A fitted model's guesses for real and hypothetical materials (not calculations).

ML-r2SCAN run on Ca2AcTaN4 in Pmn21, at 300 K finished: lattice thermal diffusivity = 4.5 mm²/s
ML-r2SCAN+U run on LiNiO4Tl in Imma, 300 K finished: lattice thermal diffusivity = 2.63 mm²/s